Machine-learning estimates, not calculations

When Fm-3m TiC(100) on P4/nmm HfSiS(001) is calculated with ML-estimated r²SCAN+rVV10, the ideal work of separation is 0.5 J/m^2.